Estimates, from a fitted model

ML-estimated modulus of compression [gigapascals]:
CaIr₂O₆: 116
cubic TmTi₆ (space group #221): 90
Co3C2: 248
hexagonal NNbAlC (space group #194): 242
Ru₆AlSiC₄: 258
Cr₂NiC: 220
hexagonal Al₄GeC₄ (space group #186): 167
Rb₂SnS₃: 17.9
Mg2PtC4N4: 41.6
Fe₂.₈Cr₀.₂Si: 192
Eu₁₅Si₄: 21.1
Cs3AlGa4P6: 33.4
cubic Mn₂O₇Os₂ (space group #227): 176
K0.095Tl0.005MnO2 (space group Fd-3m): 142
Si₂₆Co₁₅: 182
YTa3B (space group P4mm): 151
LiSb3: 31.5
Mo₀.₉₈Sn₀.₀₂Si₂: 208
Yb₂F: 43.0
Sr0.97Pd0.03: 12.6
nickel(II) perchlorate (Ni(ClO₄)₂): 31.5
Zn0.91Fe0.09Se (space group F-43m): 63
CaMgZr₃Si₄: 100
cubic SAlCu₂ (space group #225): 98
trititanium tetranitride (Ti₃N₄): 252
YbMg: 28.7
tetragonal EuSi₃ (space group #139): 79
Mo₇Te₈: 36.7
LaP₂O₅: 59
Ni₂Mo₃C₀.₈N₀.₂: 323
Ir₀.₆₆Sn₀.₃₄O₂: 257
MgZn₈N₆: 140